Properties predicted by machine learning for known or invented materials (not first-principles results).

We ran ML-r2SCAN+rVV10 on C10H16O4 in P-1, triclinic and found that its energy spacing of the two uppermost valence bands is 0.048 eV. We ran ML-r2SCAN+U+rVV10 shifted to the HSE06 gap on CoGa2I6Cl2 in C2/m and found that its predicted absorption edge offset above E_g is 0.201 eV.